Approximate values: calculated results with some random noise added.

Note that the approximate HSE06 transition level above valence band (-2/-3) for a defect pair of a phosphorus-on-sulfur substitution and a titanium-on-molybdenum substitution (P(S)–Ti(Mo)) in 2H-molybdenum disulfide (P6_3/mmc, No. 194) (remark: P_S–Ti_Mo(-3) may not be converged) is 1.4 eV.
For a vertical SnSe2/SnS2 heterostructure of monolayers (remark: this method failed a lab check: barrier for holes), we find the approximate r2SCAN+rVV10 with HSE06 band edges hole barrier from the lower sheet into the upper to be -0.83 eV.
The approximate r²SCAN segregation energy per defect for a (10-12) grain boundary in Ru with C in hole 3 and S for its tight atom is about -1.16 eV.
The table lists the approximate r²SCAN upper bound on the migration barrier (in all three dimensions) for diffusion of interstitial arsenic in rutile germanium dioxide (q=+5) as 2.3 eV.
System: the S_Si point defect in layer 1 of Si0.5Ge0.5/a-Ti0.50(Si,Ge)0.50 interface sample 10 (site 1, coordination environment: 2 Ti, 2 Ge, 1 Si); functional: approximate r2SCAN (VASP, relaxed); shift of the electron barrier: -0.1 eV.
